Estimates, from a fitted model

Columns: ML-estimated bandgap [eV]; ML-estimated bulk modulus [gigapascals]; ML-estimated modulus of elasticity [gigapascals]; ML-estimated volume per atom [Å^3]
FeNd2CoS6 = 0.56 76 90 19.19
NaCu2H3Se2O10 = 3.0 47.4 64 11.02
In0.37Ga0.63As = 0.9 68 90 24.5
ScBi2S4F = 1.2 58 70 21.3
Mn2TlScS7 = 1.4 39.8 57 21.8
CsCrSe2O6 = 3.1 34.6 51 16.20
Mg2Si0.02Ge0.98 = 0.70 54 100 21.7
Zn2TeSeO7 (space group P2_1, no. 4) = 4.0 56 75 13.11
Cs2Tm4ZnAg6O11 = 2.7 91 80 16.25
Cs2AgHoCl6 = 5.2 26.6 29 30.3
AgSc0.9Sn0.1O2 (space group R-3m, no. 166) = 3.9 135 110 13.75
Cs6K2Zn9B2S16 = 3.6 27.6 35 26.2
AgYbZnS3 = 2.2 64 66 20.9
Bi2Fe0.15Se2.25S0.75 = 0.51 37.1 45 27.2
Ga0.9979Na0.0021N = 3.4 203 280 11.48
In0.99Al0.01N0.01P0.99 = 1.3 69 80 25.2
Pd(SO3)2 = 2.4 18.2 31 14.15
Cs4(As2S)3 = 1.9 13.3 16 35.4
CuNi0.98H0.02C4N4 = 2.7 39.1 29 16.43
CdY2O4 = 4.2 138 140 14.94
VLa(SeO4)2 = 2.8 59 80 13.77
Ba1.2Pb0.8WO5 = 3.7 54 66 16.54
RbHgI3 = 2.6 13.3 17 43.3
Li6FeS4 = 2.2 45.0 65 16.10
Cd0.7Hg0.3Te = 0.73 40.1 39 33.5
Gd4ScSbS9 = 1.8 71 80 22.0
Al0.54Cd0.46Sb0.45Te0.55 = 1.8 48.4 54 30.7
GaP0.51Sb0.49 (space group F-43m, no. 216) = 1.4 73 110 23.9
RuP1.6As2.4 = 0.37 133 220 17.03
BaHoAgSe3 (space group Cmcm, no. 63) = 2.1 49.0 67 26.5
Nd4S3O4 = 2.6 97 110 18.61
Cd6S5O = 2.2 64 47 23.2